Estimates, from a fitted model

# ML-estimated static dielectric constant
BaGe₂O₆Sr: 11
H₂Li₂P₂S₇: 6.5
Fe₂HoO₄: 20
B₂BaFeO₅: 9
GdZrTaO6: 29
Al₀.₉₆In₀.₀₄N: 9
Te0.9S0.1: 37
Sr₁.₉₈Ba₀.₀₂IrNbO₆: 24
GaNaS₂: 9
Al₃O₆Sb: 9
B₂Ge₃O₉: 5.6
CrNi₃O₂₇Re₆: 6.5
Sr5Ta0.9Nb3.1O15 (P-3m1): 41